Estimates, from a fitted model

# ML-estimated ionization energy [eV]; ML-estimated E_g [electronvolts]; ML-estimated shear modulus [GPa]; ML-estimated polycrystalline bulk modulus [GPa]; ML-estimated Debye temperature [K]
Al₀.₈₈B₀.₁₂N 6.7 5.83 130 210 937
BaBi2Se4 5.4 0.66 18.8 35 169
Sr2CaWN4 3.8 2.48 43.5 80 342
K₂Te₅ (No. 12) 4.5 0.94 9.0 16 145
GeCl₂ 7.2 4.09 9.1 19 184
NbTe₄Tl₃ 5.1 1.13 8.0 21 109
SC 7.8 4.59 2.69 4.1 137
Fe₂Bi₃I₁₃ 6.0 1.49 7.0 13 108
CuHgCl₄ 7.9 2.59 7.6 18 142
Au5Zn4Ge5H4S17N 6.6 2.30 18.0 41 225
Sb₂PbI₈ 6.2 1.93 6.7 12 108
CCl₃H₆NPd 6.7 2.69 6.4 14 224
Sr2TlSe2 (I4/mmm) 4.7 1.98 20.5 36 188
BaFe₀.₀₆Cu₀.₉₄SeF 4.1 2.55 26.7 59 244
Ti3N4 4.6 0.89 153 250 768
K₃InSb₄Eu₃ 2.9 0.69 14.2 25 164
Se₃Si 5.8 1.80 8.1 14 162
Rb3MgHg3Cl11 7.8 3.75 7.9 19 143
CuVSe₂ 5.5 0.58 32.8 75 236
ZrS₀.₇₄Se₁.₂₆ 6.5 1.34 24.6 37 234
CH₆NSn₀.₉₉Pb₀.₀₁I₃ 5.2 1.10 5.9 11 151
CsMg2Cl5 7.7 7.60 10.1 19 214
Ir₀.₆₇Te₀.₁₆Se₁.₈₄ 5.4 0.68 47.9 90 248
CuCON 6.3 4.03 7.8 16 210
Te2NaHg3I3 6.2 2.10 7.9 19 101
LiBr₀.₃Cl₀.₇ 8.3 8.10 19.6 32 344
GaHgI₅ 6.8 2.54 7.3 13 107
Mg0.83Si1.17N2 6.0 5.75 118 190 903
EuZrTe₃ (No. 62) 4.7 0.39 22.0 43 182
Cs₄Li₃Ru₂Cl₁₅ 6.3 1.71 6.9 15 162
Ge2SO 5.8 1.86 21.3 33 266
S₃NiF 6.5 1.59 22.1 36 308